Learned estimates of DFT results (not first-principles results).

Calculations on TiNbZnSn in No. 47 with ML-r2SCAN yield an elastic constant (C11) of 176 GPa. Calculations on Ca2Pt3AgSi4 in No. 160 with ML-r2SCAN yield an elastic constant (C11) of 187 GPa. With ML-r²SCAN+U, we obtain for As2MoO6 in No. 7 an elastic constant (C11) of 78 GPa. With ML-r2SCAN, we obtain for Ba3Ga2WO9 in No. 164 an elastic constant (C11) of 272 GPa. With ML-r2SCAN, we obtain for NbSnCo6 in Amm2 an elastic constant (C11) of 287 GPa. With ML-r2SCAN, we obtain for AlTi6N4 in Cmcm an elastic constant (C11) of 386 GPa. With ML-r2SCAN, we obtain for NdB2Mg2 in No. 65 an elastic constant (C11) of 158 GPa. Calculations on Sc(NO3)3·5H2O in No. 2 with ML-r²SCAN+rVV10 yield an elastic constant (C11) of 40 GPa. Calculations on Cs2KRhH6 in No. 225 with ML-r2SCAN yield an elastic constant (C11) of 45 GPa. With ML-r2SCAN, we obtain for ScIr2NiC in No. 123 an elastic constant (C11) of 441 GPa. Calculations on BaCuFeO3 in No. 13 with ML-r²SCAN+U yield an elastic constant (C11) of 118 GPa. With ML-r2SCAN, we obtain for Fe4RuGa2 in No. 166 an elastic constant (C11) of 282 GPa. With ML-r2SCAN, we obtain for V16Cd8C11 in No. 166 an elastic constant (C11) of 340 GPa. Calculations on Pt3Al in P4/mbm with ML-r2SCAN yield an elastic constant (C11) of 341 GPa. With ML-r2SCAN, we obtain for AuRh3Ga2 in P63/mmc an elastic constant (C11) of 291 GPa. Calculations on SrCaFe(AsO4)2 in P-1 with ML-r²SCAN+U yield an elastic constant (C11) of 131 GPa.